Estimated by a model fitted to DFT

At the ML-estimated r2SCAN+rVV10 level, cubic GaAs(110) with a cubic KMgF₃(110) overlayer shows a work of separation per unit area of 0.79 J/m².
According to ML-estimated r2SCAN+rVV10, tetragonal BaCu₂O₂(100) with a cubic AlAs(110) overlayer has a work of separation per unit area of 0.67 J/m².